compound & symmetry & system & functional & result \\
\hline
Ti$_2$Nb$_4$Ni$_9$Sn$_3$ & Pbca, No. 61 & - & ML-r²SCAN & shear modulus 58 GPa \\
Sr$_7$Ca$_{24}$PbO$_{32}$ & P2$_1$/m, No. 11 & - & ML-r²SCAN0 & predicted band gap 5.03 eV \\
IrCoP & Pnma, No. 62 & neutral point defect V$_{\mathrm{Co}}$, Co-rich chemical potentials & ML-r²SCAN & formation energy 0.24 eV \\
chalcopyrite silver gallium telluride & - & V$_{\mathrm{Ag}}$ migration, ion charge: 1, path: the easiest & ML-HSE06 on a learned potential's paths & migration barrier 0.62 eV \\